Approximate values from a learned model for known or invented materials (not calculations)

| crystal | theory | remark | static dielectric constant |
|---|---|---|---|
| amorphous La66Hf34 oxide | ML-DFT-r2SCAN | a learned potential made the glass | 23.8 |
| non-crystalline 71.4ZrO2·19Nb2O5·9.5BaO | ML-DFT-r2SCAN | a learned potential made the glass | 22.3 |
| non-crystalline 64.9SnO2·18.9In2O3·16.2Al2O3 | ML-DFT-r2SCAN | a learned potential made the glass | 13.9 |
| amorphous Co46Ca27Ti19Si8 oxide | ML-DFT-r2SCAN | a learned potential made the glass | 14.2 |
| non-crystalline Zn0.81La0.19O0.234N0.574 | ML-DFT-r2SCAN | a learned potential made the glass | 18.3 |
| amorphous C77Si23 at 2.933 g/cm³ | ML-DFT-r2SCAN | a learned potential made the glass | 15.6 |
| non-crystalline Ge35Te30Se35 | ML-DFT-r2SCAN | a learned potential made the glass | 15.8 |
| amorphous Zr41Ti30Si29 oxide | ML-DFT-r2SCAN | a learned potential made the glass | 15.8 |
| non-crystalline B38N10H52 (density 1.638 g/cm³) | ML-DFT-r2SCAN | a learned potential made the glass | 5.20 |
| amorphous As34Ge27Sb39 | ML-DFT-r2SCAN | a learned potential made the glass | 28.9 |
| non-crystalline 64.9SiO2·22.3La2O3·12.8Nb2O5 | ML-DFT-r2SCAN | a learned potential made the glass | 12.9 |
| non-crystalline 42.9In2O3·57.1GeO2 | ML-DFT-r2SCAN | a learned potential made the glass | 13.0 |
| non-crystalline Sn20Si55Te25 | ML-DFT-r2SCAN | a learned potential made the glass | 21.2 |
| non-crystalline 58ZrO2·42GeO2 | ML-DFT-r2SCAN | a learned potential made the glass | 15.4 |
| non-crystalline 31.8In2O3·19.7Al2O3·30.3HfO2·18.2SnO2 | ML-DFT-r2SCAN | a learned potential made the glass | 14.8 |
| non-crystalline 52.4ZnO·14.6Ga2O3·25.6SnO2·7.3Al2O3 | ML-DFT-r2SCAN | a learned potential made the glass | 12.7 |
| non-crystalline 26.3In2O3·49.6SnO2·24.1Al2O3 | ML-DFT-r2SCAN | a learned potential made the glass | 13.4 |
| non-crystalline 83TiO2·17Sc2O3 | ML-DFT-r2SCAN | a learned potential made the glass | 28.2 |
| non-crystalline In0.83Ti0.17O0.877N0.472 | ML-DFT-r2SCAN | a learned potential made the glass | 21.2 |
| non-crystalline La0.73Al0.27O1.186N0.209 | ML-DFT-r2SCAN | a learned potential made the glass | 23.4 |
| non-crystalline 45.8P2O5·23.7K2O·30.5SiO2 | ML-DFT-r2SCAN | a learned potential made the glass | 5.54 |
| amorphous Lu80Hf20 oxynitride with 47% N | ML-DFT-r2SCAN | a learned potential made the glass | 19.3 |
| amorphous Ni94Zr6 oxynitride with 24% N | ML-DFT-r2SCAN | a learned potential made the glass | 14.9 |
| non-crystalline 59SnO2·32WO3·9MgO | ML-DFT-r2SCAN | a learned potential made the glass | 13.2 |